Machine-learning estimates, not calculations

We ran estimated r2SCAN on the -1 state of substitutional N on the Si sublattice diffusing with a Si vacancy in SiC (4H) and found that its migration barrier is 6.31 eV.
When interstitial W atoms carrying total charge +6 in SnO (tetragonal) is calculated with ML-r2SCAN, the migration energy is 1.7 eV.